Surrogate-model predictions

## α-Al2O3, 1NN complex of an interstitial Cu atom with the Cu_Al substitutional defect
ML-predicted HSE06 results
remark: shallow levels aren't counted
CBM-referenced depth of ε(+3/+2): 7.8 eV

## crystalline InGaZnO4, with Ga and Zn ordered in rows, As atom occupying an In site paired with a F interstitial
surrogate HSE06 results
remark: shallow levels aren't counted
ε(+1/-1) measured down from the conduction band edge: 0.21 eV